{"compound": "tetragonal Nb3 Si2", "space_group": "P4/mbm, tetragonal", "system": "(211)-oriented surface", "method": "ML-r2SCAN meta-GGA", "E_vac − E_F [eV]": 4.24}
{"compound": "Al21As35Te44 glass", "method": "ML-r2SCAN+rVV10", "remark": "a learned potential made the glass", "elastic modulus [GPa]": 27.0}
{"compound": "Ga0.5In0.5As–GaSb0.6875As0.3125 heterointerface (substrate: GaSb(110))", "method": "ML-HSE06 + spin-orbit coupling", "remark": "this method failed a lab check", "VBM of In0.5Ga0.5As relative to GaAs0.3125Sb0.6875 [eV]": -0.37}
{"compound": "amorphous silicon titanium yttrium oxide (Ti/(Si+Ti+Y) = 0.1, Y/(Si+Ti+Y) = 0.03)", "method": "ML-HSE06 hybrid DFT", "remark": "a learned potential made the glass", "estimated E_g (with band tails) [eV]": 5.22}